Values estimated by a neural network for materials that may not exist (not calculations).

Task: estimate the ML-PBEsol result for Ga$_{4}$Al$_{2}$Ti$_{15}$ in No. 8.
Answer: estimated E$_{gap}$ 0.0 eV

Task: estimate the ML-r²SCAN+rVV10 result for Al$_{3}$AcBr$_{12}$ in No. 2.
Answer: rigidity modulus 4.9 GPa

Task: estimate the ML-r²SCAN+rVV10 with HSE06 band edges result for the orthorhombic RuP$_{2}$(010)/rhombohedral GaF$_{3}$(01$\bar{1}$2) heterojunction.
Answer: VBO (RuP$_{2}$ relative to GaF$_{3}$) 5.0 eV

Task: estimate the ML-HSE06+SOC result for the In$_{0.125}$Al$_{0.625}$Ga$_{0.25}$As$_{0.3125}$Sb$_{0.6875}$/Al$_{x}$Ga$_{1-x}$Sb (x = 0.5) interface, pseudomorphic on GaSb(001) (remark: this method failed a lab check).
Answer: CBO (Al$_{0.5}$Ga$_{0.5}$Sb relative to In$_{0.125}$Al$_{0.625}$Ga$_{0.25}$As$_{0.3125}$Sb$_{0.6875}$) 0.1 eV

Q: What does ML-r²SCAN+rVV10 with HSE06 band edges give for the rhombohedral Sb$_{2}$Te$_{2}$Se(0001)/perovskite SrBiO$_{3}$(010) heterojunction?
A: The VBO (Sb$_{2}$Te$_{2}$Se relative to SrBiO$_{3}$) is 0.5 eV.

Task: estimate the ML-r²SCAN+U result for Ni$_{4}$Mn$_{3}$Rb$_{9}$O$_{8}$ in No. 13.
Answer: valence-band hole effective mass 18 m₀

Q: What does ML-HSE06 give for the (011) surface of CdInAlO4 in Cmcm (from the bulk band edges)?
A: The ionisation energy is 7.1 eV.

Task: estimate the ML-r2SCAN result for Cs$_{2}$PbHf$_{2}$O$_{6}$ in No. 166.
Answer: electron effective mass 0.8 m₀

Q: What does ML-r²SCAN+rVV10 give for a-Si$_{0.74}$B$_{0.12}$Zr$_{0.09}$Zn$_{0.05}$O$_{1.89}$ (remark: a learned potential made the glass)?
A: The elastic modulus (E) is 59 GPa.

Task: estimate the ML-r2SCAN result for the (1110) MnMoYSi$_{2}$ surface in No. 119.
Answer: electron work function 3.8 eV

Q: What does ML-HSE06+SOC give for the Al$_{x}$Ga$_{1-x}$P (x = 0.5625)/GaAs$_{1-x}$P$_{x}$ (x = 0.0625) interface, pseudomorphic on GaSb(001) (remark: this method failed a lab check)?
A: The VBO (Al$_{0.5625}$Ga$_{0.4375}$P relative to GaAs$_{0.9375}$P$_{0.0625}$) is -0.5 eV.

Q: What does ML-r2SCAN give for W$_{2}$Ti$_{5}$TaSr$_{4}$N$_{9}$ in No. 38?
A: The plasma energy is 2.3 eV.

Task: estimate the ML-HSE06 result for a P-site vacancy (VP) in CdSrSi$_{2}$P$_{4}$ in No. 82 (remark: further charges may be stable).
Answer: charge-state transition level (+/0) referenced to the VBM 0.9 eV

Q: What does ML-r²SCAN+rVV10 with HSE06 band edges give for the monolayer MoTe$_{2}$/Zr(0001) interface (remark: this method failed a lab check)?
A: The Schottky barrier height for electrons is 0.6 eV.

Task: estimate the ML-r²SCAN with hybrid band edges result for the Nb$_{0.7}$Be$_{0.3}$O$_{2.05}$/4H-SiC interface (remark: a learned potential made the glass; this method failed a lab check).
Answer: CBO (Nb$_{0.7}$Be$_{0.3}$O$_{2.05}$ relative to 4H-SiC) -0.1 eV

Q: What does ML-r²SCAN+rVV10 give for the (001) surface of Sr2YBiO6 in P21/c?
A: The surface energy per unit area is 1.3 J/m^2.